Machine-learning estimates, not calculations

According to estimated HSE, the complex formed by a Si antisite on the C site and the vanadium interstitial in 4H-carborundum has a pairing energy for Si_C (q = 0) + vanadium_i (q = +3) -> (Si_C–vanadium_i) (q = +3) (> 0 is attractive) of 1.35 eV.
At the estimated HSE level, the complex formed by As replacing Ge and Mg replacing Ge in alpha-quartz germanium oxide shows a pairing energy for As_Ge (q = +1) + Mg_Ge (q = +1) -> (As_Ge–Mg_Ge) (q = +2) (> 0 is attractive) of 0.31 eV.
According to ML-predicted HSE, the complex formed by Na replacing Al and the Mn interstitial in AlN (aluminium nitride) has a pairing energy for Na_Al (q = 0) + Mn_i (q = +2) -> (Na_Al–Mn_i) (q = +2) (> 0 is attractive) of 2.74 eV.
At the ML-predicted HSE level, Y on Ga's site next to Zn on Ga's site in zinc-blende GaSb (space group F-43m) shows a pairing energy for Fermi level at the valence band maximum (> 0 is attractive) of 0.01 eV.
According to ML-HSE, the complex formed by As replacing Ga and the Na interstitial in β-gallia has a pairing energy for As_Ga (q = 0) + Na_i (q = +1) -> (As_Ga–Na_i) (q = +1) (> 0 is attractive) of 0.18 eV.
According to ML-estimated HSE, the complex formed by the Cl interstitial and the Mn interstitial in Si (elemental silicon) has a pairing energy for Fermi level at the conduction band minimum (> 0 is attractive) of 1.31 eV.
At the ML-HSE level, the complex formed by Te replacing S and the Cl interstitial in 2H-molybdenum(IV) sulfide shows a pairing energy for Te_S (q = 0) + Cl_i (q = +1) -> (Te_S–Cl_i) (q = +1) (> 0 is attractive) of 0.08 eV.
According to ML-estimated HSE, the complex formed by Re replacing Al and the Co interstitial in sapphire (aluminium oxide) has a pairing energy for Re_Al (q = -2) + Co_i (q = -1) -> (Re_Al–Co_i) (q = -3) (> 0 is attractive) of 1.38 eV.